NiTe₂/WSe₂ monolayer contact / ML-r2SCAN+rVV10 with HSE06 band edges (remark: this method failed a lab check) / Schottky barrier Φn: 1.06 eV
Au(100)/ZrSe₃ monolayer contact / ML-r2SCAN+rVV10 with HSE06 band edges (remark: this method failed a lab check) / Schottky barrier Φn: 0.33 eV
monolayer PtS2 on Cu(110) / ML-r2SCAN+rVV10 with HSE06 band edges (remark: this method failed a lab check) / Schottky barrier Φn: 0.99 eV
monolayer ZrNCl on Ru(0001) / ML-r2SCAN+rVV10 with HSE06 band edges (remark: this method failed a lab check) / Schottky barrier Φn: 0.10 eV
monolayer MoSe2 on TiN(100) / ML-r2SCAN+rVV10 with HSE06 band edges (remark: this method failed a lab check) / Schottky barrier Φn: 0.21 eV
RuAl(110)/PdS₂ monolayer contact / ML-r2SCAN+rVV10 with HSE06 band edges (remark: this method failed a lab check) / Schottky barrier Φn: 0.83 eV
NbC(100)/h-BN monolayer contact / ML-r2SCAN+rVV10 with HSE06 band edges (remark: this method failed a lab check) / Schottky barrier Φn: 2.13 eV
Ru(101̄0)/BiOCl monolayer contact / ML-r2SCAN+rVV10 with HSE06 band edges (remark: this method failed a lab check) / Schottky barrier Φn: -0.29 eV
monolayer GeS on Rh(111) / ML-r2SCAN+rVV10 with HSE06 band edges (remark: this method failed a lab check) / Schottky barrier Φn: 0.89 eV
ZrSiSe/SnSe monolayer contact / ML-r2SCAN+rVV10 with HSE06 band edges (remark: this method failed a lab check) / Schottky barrier Φn: 1.40 eV
monolayer WSi2N4 on Au(111) / ML-r2SCAN+rVV10 with HSE06 band edges (remark: this method failed a lab check) / Schottky barrier Φn: 1.56 eV
Ir(111)/Bi₂Te₃ monolayer contact / ML-r2SCAN+rVV10 with HSE06 band edges (remark: this method failed a lab check) / Schottky barrier Φn: -0.59 eV